Approximate values from a learned model:

When Gd₄PtGa₁₂ [Im3̄m, No. 229] is calculated with ML-r²SCAN, the volume-normalised absorption cross-section of a small spherical particle in water over 700–1350 nm is 3.68 μm²/μm³.